Surrogate-model predictions

Compound	Symmetry	Case	Functional	Result
bixbyite In₂O₃	#206	fluorine interstitial neighboring a vanadium interstitial	ML-HSE06	binding energy of the complex ((Fᵢ-vanadiumᵢ) (q = +2) from Fᵢ (q = -1) + vanadiumᵢ (q = +3), isolated defects minus complex) 1.39 eV
cuprite Cu2O	-	Sn at a site normally held by Cu and substitutional Zr on the Cu site side by side	estimated HSE06	E_B (neutral) 0.82 eV